Surrogate-model predictions

* tetragonal SrNb<sub>4</sub>O<sub>6</sub>(001) on a hexagonal Si<sub>3</sub>N<sub>4</sub>(10-10) substrate: estimated r2SCAN+rVV10 (remark: this method failed a lab check: work of separation) work of separation (WoS) 2.23 J/m2